Q: What does ML-r2SCAN+D4 give for the (01-12) surface of PtB (space group R-3m)?
A: The surface energy is 1.66 J/m2.

Task: estimate the ML-r2SCAN with HSE06's shift result for amorphous La27Ti26Ta24Zr23 oxide (remark: a learned potential made the glass; this method failed a lab check).
Answer: predicted Tauc gap 4.53 eV

Task: estimate the ML-r2SCAN+rVV10 result for monoclinic Y6Ge3TeS2 (space group #12).
Answer: energy of formation -1.60 eV/atom

Task: estimate the ML-DFT-r2SCAN result for Ca74Zr13Mg8Pd5 glass (remark: a learned potential made the glass; the modulus is about 15% above a fully relaxed glass's).
Answer: Young's modulus 20.2 GPa

Task: estimate the ML-DFT-r2SCAN result for the (010) surface of VCr2Ta (space group Ama2).
Answer: surface energy 2.64 J/m2

Task: estimate the ML-r2SCANh result for monoclinic ZnAl4As4Se (space group #8) (remark: without LO-TO splitting).
Answer: top optical phonon 391 cm-1

Task: estimate the ML-DFT-r2SCAN result for the (10-1) facet of monoclinic Mg4Ag2Bi5 (space group #10).
Answer: surface energy 0.37 J/m2

Q: What does ML-DD-RSH-CAM give for a P monovacancy in tetragonal AlGaP2 (space group #115) (remark: further charges may be stable)?
A: The transition level above valence band (+1/0) is 1.58 eV.

Q: What does ML-DFT-r2SCAN give for Ag3Zn4F12 (space group Im-3)?
A: The shear modulus is 30.4 GPa.

Task: estimate the ML-DFT-r2SCAN result for orthorhombic OsBeGe (space group #43).
Answer: energy of formation -0.17 eV/atom

Task: estimate the ML-r2SCAN+rVV10 with HSE06 band edges result for a Ti5Si3(10-10) contact to SrO(100), coincidence cell 2 (remark: this method failed a lab check).
Answer: electron barrier 0.27 eV

Q: What does ML-r2SCAN+rVV10 with HSE06 band edges give for a NbIr(100) contact to triclinic HfZrO4(001) [baddeleyite (001)] (remark: this method failed a lab check)?
A: The electron barrier is 1.13 eV.